Output of a DFT surrogate for known or invented materials (not simulated directly).

triclinic C₁₀H₈N₁₄Zn (P1̄) by ML-r2SCAN+rVV10 shifted to the HSE06 gap -> index of refraction at 589 nm 1.9